Surrogate-model predictions

| Compound | System | Theory | Remark | Result |
|---|---|---|---|---|
| polar orthorhombic HfO2 | N(O) diffusing via V(O), q = +1 | ML-predicted HSE06 | - | migration barrier 1.29 eV |
| 4H-SiC | first-neighbour pair formed by Se occupying one Si site and the Al_C substitutional defect | estimated HSE06 | shallow levels aren't counted | transition level above valence band (0/-1) 2.73 eV |